Estimates for ideal, clean interfaces

| formula | functional | remark | result |
|---|---|---|---|
| Fm-3m HfO2(111) on Fm-3m PbS(100) | estimated r²SCAN+rVV10 | - | work of separation per unit area 0.5 J/m^2 |
| beryllium(0001)–rhenium diboride (11−20) interface | estimated r²SCAN+rVV10 | this method has passed no lab check, and failed one on pairs that react | interface separation energy 4.3 J/m^2 |
| titanium trialuminide (101) covered by chromium aluminum carbide (0001) | estimated r²SCAN+rVV10 | - | work of separation per unit area 4.4 J/m^2 |
| cubic carbon(110) covered by magnesium silicon nitride (010) | estimated r²SCAN+rVV10 | - | work of separation per unit area 2.2 J/m^2 |
| palladium(111) covered by Ta3AlC2(0001) | estimated r²SCAN+rVV10 | - | work of separation per unit area 5.5 J/m^2 |
| P63/mmc LiO(11-20) on Pm-3m K3AuO(110) | estimated r²SCAN+rVV10 | - | work of separation per unit area 1.2 J/m^2 |
| ruthenium(0001)–palladium monosilicide (111) interface | estimated r²SCAN+rVV10 | this method has passed no lab check, and failed one on pairs that react | interface separation energy 3.7 J/m^2 |
| scandium digermanide (010) covered by erbium(10-10) | estimated r²SCAN+rVV10 | - | work of separation per unit area 3.2 J/m^2 |
| P4/mbm Nb3B2(110) on Fm-3m CoSi2(110) | estimated r²SCAN+rVV10 | - | work of separation per unit area 4.8 J/m^2 |
| Pnma ZrPtGe(101) on P4/mmm TiAl(001) | estimated r²SCAN+rVV10 | - | work of separation per unit area 4.5 J/m^2 |
| cobalt monosilicide (100) covered by Mo3B2(110) | estimated r²SCAN+rVV10 | - | work of separation per unit area 4.7 J/m^2 |
| MgAg(100) covered by LuRh2(100) | estimated r²SCAN+rVV10 | - | work of separation per unit area 2.9 J/m^2 |
| Im-3m V(110) on Fm-3m GeTe(110) | estimated r²SCAN+rVV10 | this method failed a lab check: work of separation | work of separation per unit area 2.8 J/m^2 |
| In6WO12(0001) covered by rhombohedral molybdenum disulfide (0001) | estimated r²SCAN+rVV10 | - | work of separation per unit area 0.4 J/m^2 |
| Fd-3m NdPt2(110) on I4/m Hf5Te4(110) | estimated r²SCAN+rVV10 | - | work of separation per unit area 2 J/m^2 |
| ruthenium disulfide (100) covered by hexagonal niobium nitride (10-10) | estimated r²SCAN+rVV10 | this method failed a lab check: work of separation | work of separation per unit area 0.6 J/m^2 |
| lanthanum nitride (100) covered by thallium tetrafluoroaluminate (001) | estimated r²SCAN+rVV10 | - | work of separation per unit area 0.5 J/m^2 |
| MgAl2C2(0001) covered by PbTi3O7(001) | estimated r²SCAN+rVV10 | - | work of separation per unit area 1.3 J/m^2 |
| iron platinum (001) covered by copper dialuminide (110) | estimated r²SCAN+rVV10 | - | work of separation per unit area 4.7 J/m^2 |
| RbNdSe2(0001) covered by NdCd(110) | estimated r²SCAN+rVV10 | this method failed a lab check: work of separation | work of separation per unit area 0.3 J/m^2 |
| R-3c Ga2O3(0001) on Fm-3m Li2O(111) | estimated r²SCAN+rVV10 | - | work of separation per unit area 1.6 J/m^2 |
| VTc(111) covered by TaRu(101) | estimated r²SCAN+rVV10 | - | work of separation per unit area 4.6 J/m^2 |
| bismuth oxyfluoride (001) covered by Pt2B(0001) | estimated r²SCAN+rVV10 | this method failed a lab check: work of separation | work of separation per unit area 0.8 J/m^2 |
| boron subphosphide (0001) covered by tungsten disilicide (001) | estimated r²SCAN+rVV10 | this method failed a lab check: work of separation | work of separation per unit area 3.4 J/m^2 |